Machine-learning estimates, not calculations

[ML-HSE06] diamond cubic Si, complex of an interstitial Co atom and a single Cu interstitial at nearest-neighbour separation: defect-pair binding energy for Co_i(+1) + Cu_i(+1) → Co_i–Cu_i(+2) = -0.18 eV
[ML-predicted HSE06] monoclinic HfO2, complex of C at a Hf site and Fe at a Hf site: energy lowering upon pairing, C_Hf(+2) + Fe_Hf(+1) → C_Hf–Fe_Hf(+3) = 0.26 eV